Surrogate-model predictions

- TaGe2(0001)/LiZn(111): ML-r2SCAN+rVV10 interface separation energy 1.7 J m-2
- Hf(0001)/Pd5B2(100): ML-r2SCAN+rVV10 interface separation energy 4.3 J m-2
- ScSb(100)/YCo5(0001): ML-r2SCAN+rVV10 interface separation energy 2.6 J m-2
- Zr3AlN(021)/Ta2Te3(20-1): ML-r2SCAN+rVV10 interface separation energy 1.7 J m-2
- Ta2N(0001)/LaFeO3(110): ML-r2SCAN+rVV10 (remark: this method failed a lab check: work of separation) interface separation energy 2.7 J m-2
- R-3m LiPb(11-20) on Fm-3m MnS(100): ML-r2SCAN+rVV10 (remark: this method failed a lab check: work of separation) interface separation energy 0.8 J m-2
- ZrSi(001)/K3P(0001): ML-r2SCAN+rVV10 (remark: this method failed a lab check: work of separation) interface separation energy 0.7 J m-2
- Cu2GeTe3(010)/HfH2(101): ML-r2SCAN+rVV10 interface separation energy 1.3 J m-2
- film of Y(0001) on baddeleyite-type ZrO2(001): ML-r2SCAN+rVV10 (remark: this method failed a lab check: a work of adhesion's change between two substrates) work of interfacial separation per unit area 2.4 J m-2
- P-6m2 WC(10-11) on P-3m1 Ag2F(01-11): ML-r2SCAN+rVV10 interface separation energy 2.6 J m-2
- film of Sn(100) on ReO3(110): ML-r2SCAN+rVV10 (remark: this method has passed no lab check, and failed one on pairs that react) work of interfacial separation per unit area 0.6 J m-2
- NbP(101)/LuMg(100): ML-r2SCAN+rVV10 interface separation energy 3.7 J m-2